Rough figures, taken from calculations and perturbed at random

| Formula | Space group | Case | Theory | Remark | Result |
|---|---|---|---|---|---|
| zinc-blende AlAs | - | substitutional O on the As sublattice beside O at an As site | approximate HSE06 | - | binding energy of the pair in charge state +2 0.27 eV |
| bixbyite Sc2O3 | - | nearest-neighbour configuration of substitutional F on the O site and the Sc vacancy | approximate HSE06 | - | pair binding energy for a Fermi level at mid-gap 1.39 eV |
| ZB GaAs | - | first-neighbour pair formed by the As_Ga substitutional defect and one Cu atom in place of a host Ga atom | approximate HSE06 | - | +1/0 charge-state transition energy above the VBM 0.1 eV |
| monoclinic Ga2O3 | - | nearest-neighbour pair of a single Cl atom replacing O and substitutional N on the O site | approximate HSE06 | - | E_B (neutral) 2.47 eV |
| C | Fd-3m | migration of interstitial Fe, diamond-cubic, charge +1, unpaired electrons: 1 | approximate r2SCAN | - | rate-limiting migration barrier (in all three dimensions) 0.88 eV |
| wurtzite GaN | P63mc | substitutional Ca on the Ga sublattice beside a Be_Ga substitution | approximate HSE06 | - | binding energy for Be_Ga(-1) + Ca_Ga(0) → Be_Ga–Ca_Ga(-1) 0.79 eV |
| bixbyite Y2O3 | - | Ge on Y's site next to N on O's site | approximate HSE06 | some electrons of Ge_Y–N_O(-3) may be the host's own; some electrons of Ge_Y(-3) may be the host's own | complex binding energy with E_F at the conduction band's bottom 0.07 eV |
| wurtzite ZnO | P63mc | Cl on the O sublattice adjacent to substitutional Sn on the Zn site | approximate HSE06 | - | binding energy of the complex formed via Cl_O(+1) + Sn_Zn(+1) + e⁻ → Cl_O–Sn_Zn(+1) -0.78 eV |
| BN | - | +2 state of S on N moving with a neighbouring V_N, hexagonal | approximate r2SCAN | The guest and the vacancy have formal charges of one sign, so they may repel, and be kept together only by the definition; At the highest saddle the closed shell isn't the lowest electronic state | migration enthalpy (in all three dimensions) 5.05 eV |
| bixbyite In2O3 | - | complex of gallium in place of one indium atom and a vacant indium site | approximate HSE06 | Ga_In–v_In(+2) can rearrange into a lower defect; the host may rearrange around Ga_In–v_In(+2); the host may rearrange around Ga_In–v_In(+1) | energy of the +2/+1 transition above the valence band top 0.59 eV |
| Al2O3 | - | interstitially diffusing S [-2], θ-phase | approximate r2SCAN | - | diffusion barrier (along [0 1 0]) 1.82 eV |
| fluorite CaF2 | - | calcium vacancy beside a La_Ca substitution | approximate HSE06 | the host may rearrange around La_Ca–v_Ca(+1); the host may rearrange around v_Ca(0) | energy gain upon La_Ca(+1) + v_Ca(0) → La_Ca–v_Ca(+1) 0.14 eV |
| hexagonal La2O3 | P-3m1 | complex of Si on the La site and a vacancy on the La site | approximate HSE06 | the host may rearrange around Si_La–v_La(+1); Si_La–v_La can rearrange into a lower defect | +1/-2 thermodynamic level (from VBM) 1.13 eV |
| bulk 2H-WSe2 | - | first-neighbour pair formed by the P_Se substitutional defect and the O-on-Se substitution | approximate HSE06 | - | neutral-state association energy 0.43 eV |
| beta-Si3N4 | P63/m | nearest-neighbor pair of a vacancy on the nitrogen site and titanium in place of one silicon atom | approximate HSE06 | - | +1/0 ionization level above the VBM 1.96 eV |
| 4H-SiC | - | Na interstitial with charge +1 | approximate r2SCAN | - | long-range migration barrier (within the (0 0 1) plane) 3.03 eV |
| quartz (SiO2) | P3221 | Sn on Si's site next to Zr on Si's site | approximate HSE06 | the host may rearrange around Sn_Si–Zr_Si(-1) | binding energy of the -1 complex -0.19 eV |
| c-Si | - | substitutional Ge on the Si site immediately neighbouring an empty Si lattice site | approximate HSE06 | - | +2/+1 charge-state transition energy above the VBM 0.44 eV |
| 2H-MoS2 | P63/mmc | nearest-neighbor pair of a vacancy on the S site and substitutional Cl on the S sublattice | approximate HSE06 | - | thermodynamic 0/-1 level above the valence band 0.91 eV |
| germanium | - | C substituting for Ge paired with substitutional Si on the Ge sublattice | approximate HSE06 | - | energy lowering upon pairing, C_Ge(0) + Si_Ge(0) → C_Ge–Si_Ge(0) 0.36 eV |
| HfZrO4 | Pc | 1NN complex of a vacancy left by a missing O atom with substitutional Si on the Hf site, an ordered alloy | approximate HSE06 | - | fixed-charge binding energy for Si_Hf(0) + v_O(+2) → Si_Hf–v_O(+2) 1.58 eV |
| monoclinic HfO2 | - | Al on Hf's site next to F on O's site | approximate HSE06 | the host may rearrange around Al_Hf–F_O(+2) | E_C − ε(+2/+1) 5.21 eV |
| zinc-blende GaSb | - | complex of one H atom in an interstitial position and the Sb vacancy at nearest-neighbour separation | approximate HSE06 | v_Sb–H_i can rearrange into a lower defect; v_Sb can rearrange into a lower defect | fixed-charge binding energy (q = +2) 1.64 eV |
| anatase (TiO2) | - | Al_Ti-H_i complex | approximate HSE06 | - | +1/0 level relative to the VBM 0.09 eV |
| zinc-blende BAs | - | silicon in place of one boron atom beside an arsenic atom occupying a boron site | approximate HSE06 | - | (+1/0) level measured from the valence band maximum 1.37 eV |
| cuprite Cu2O | - | As interstitial, q = +1 | approximate r2SCAN | The lowest form's or the saddle's largest moves, in the smaller cell and then in HSE06, add up to over 0.8 Å, so HSE06's value is less sure | rate-limiting migration barrier (in all three dimensions) 0.67 eV |
| SiGe | F-43m | mobile interstitial K carrying total charge +1, ordered zinc-blende | approximate r2SCAN | - | migration energy (in all three dimensions) 1.63 eV |
| α-SnO | P4/nmm | substitutional K on the Sn sublattice next to a V_Sn vacancy | approximate HSE06 | - | charge-neutral pair binding energy -0.28 eV |
| YOF | R-3m | Sc migration by the vacancy mechanism, rhombohedral, on Y's site, paired with a vacancy of Y, charge -3 | approximate r2SCAN | - | migration energy (within the (0 0 1) plane) 3.14 eV |
| fcc Cu | - | B atom at an interstitial site | approximate r2SCAN | - | energy barrier for diffusion (excluding formation) (in all three dimensions) 0.83 eV |
| ZnSe | F-43m | Ni migration by the interstitial mechanism, zinc-blende, charge +1, unpaired electrons: 1 | approximate r2SCAN | The search reached its limit of time before it had tried every likely hop, so a lower path is likelier than usual | rate-limiting migration barrier (in all three dimensions) 0.53 eV |
| m-ZrO2 | - | F on O's site next to Nb on Zr's site | approximate HSE06 | - | transition level for +1/0 relative to the VBM 4.11 eV |